orthorhombic WRh2Bi7Ni8Cu7Mg7 in Cmmm, orthorhombic
functional: ML-r2SCAN
reflectance (λ = 633 nm): 56.6 %

orthorhombic Ir2CoNi2 in Immm, orthorhombic
functional: ML-r2SCAN
reflectance (λ = 633 nm): 72.7 %

monoclinic PdV6Rh2 in C2/m, monoclinic
functional: ML-r2SCAN
reflectance (λ = 633 nm): 65.0 %

NpScAu4Ir2 in R-3m
functional: ML-r2SCAN
reflectance (λ = 633 nm): 56.3 %

rhombohedral Pt3Sn3Ta5Yb in R-3m, rhombohedral
functional: ML-r2SCAN
reflectance (λ = 633 nm): 48.9 %

cubic SnAg2Ba in Fm-3m, cubic
functional: ML-r2SCAN
reflectance (λ = 633 nm): 59.9 %

Ba3La5TiSnIr4 in P4/mmm
functional: ML-r2SCAN
reflectance (λ = 633 nm): 46.2 %

trigonal Mg7NaAs2O6 in P3m1, trigonal
functional: ML-r²SCAN+rVV10
reflectance (λ = 633 nm): 13.5 %

orthorhombic Al4Mg8Sr in P2_12_12, orthorhombic
functional: ML-r2SCAN
reflectance (λ = 633 nm): 79.5 %

Ti18Mn2Cr2Fe6B5 in R3m
functional: ML-r2SCAN
reflectance (λ = 633 nm): 55.5 %

cubic InHfCuZn in F-43m, cubic
functional: ML-r2SCAN
reflectance (λ = 633 nm): 51.6 %

triclinic Co20ZnAl3Ti16 in P1, triclinic
functional: ML-r2SCAN
reflectance (λ = 633 nm): 50.8 %

orthorhombic AuLi6 in Cmcm, orthorhombic
functional: ML-r2SCAN
reflectance (λ = 633 nm): 85.8 %

hexagonal SiCrRuZn in P6_3mc, hexagonal
functional: ML-r2SCAN
reflectance (λ = 633 nm): 53.1 %

hexagonal Mg2La in P6/mmm, hexagonal
functional: ML-r2SCAN
reflectance (λ = 633 nm): 70.3 %

rhombohedral Ga8Al6Sc in R-3, rhombohedral
functional: ML-r2SCAN
reflectance (λ = 633 nm): 79.3 %

Sc3Ge3Ir4 in P4/mbm
functional: ML-r2SCAN
reflectance (λ = 633 nm): 48.8 %

rhombohedral BiSm2Sb in R-3m, rhombohedral
functional: ML-r2SCAN
reflectance (λ = 633 nm): 38.7 %

tetragonal Sc2MgSr6N4 in P4/mmm, tetragonal
functional: ML-r²SCAN+rVV10
reflectance (λ = 633 nm): 24.6 %

triclinic CuMgLa6 in P-1, triclinic
functional: ML-r2SCAN
reflectance (λ = 633 nm): 67.2 %

MgPt5 in Cmmm
functional: ML-r2SCAN
reflectance (λ = 633 nm): 70.9 %

tetragonal Zn2Rh4HfSi in P4/mmm, tetragonal
functional: ML-r2SCAN
reflectance (λ = 633 nm): 48.5 %

cubic Ti2ZnSe4 in Fd-3m, cubic
functional: ML-r2SCAN
reflectance (λ = 633 nm): 26.0 %

SbGa6 in P4/nbm
functional: ML-r2SCAN
reflectance (λ = 633 nm): 81.3 %

orthorhombic Pd2ZnCa8Ba10 in Immm, orthorhombic
functional: ML-r²SCAN+rVV10
reflectance (λ = 633 nm): 62.5 %

Ba2Sr4Sn3Pt6 in P2/m
functional: ML-r2SCAN
reflectance (λ = 633 nm): 47.7 %

orthorhombic AlAu3Ca2 in Fmmm, orthorhombic
functional: ML-r2SCAN
reflectance (λ = 633 nm): 62.4 %

tetragonal Rh3Sr in P4_2/nmc, tetragonal
functional: ML-r2SCAN
reflectance (λ = 633 nm): 67.9 %

orthorhombic ScIn12Ni6P2Pd16Ru3 in Pmm2, orthorhombic
functional: ML-r2SCAN
reflectance (λ = 633 nm): 57.2 %

rhombohedral Pd3Ba2Sb in R-3m, rhombohedral
functional: ML-r2SCAN
reflectance (λ = 633 nm): 45.2 %

orthorhombic Rh2YGe in Cmcm, orthorhombic
functional: ML-r2SCAN
reflectance (λ = 633 nm): 54.4 %

orthorhombic Pt30Ni3Ga2Tl2Ta3 in Imm2, orthorhombic
functional: ML-r2SCAN
reflectance (λ = 633 nm): 61.9 %